Properties predicted by machine learning for possibly hypothetical materials

Q: What does ML-r2SCAN+rVV10 give for Sr₃Ca₂₁Zr₈Sb₄₀ in P6₃/mcm, #193?
A: The phonon free energy Fph(298 K) is -46 meV per atom.

Task: estimate the ML-r2SCAN+rVV10 result for NaCu₅SeS₄ in Amm2, #38.
Answer: phonon free energy Fph(298 K) -22 meV per atom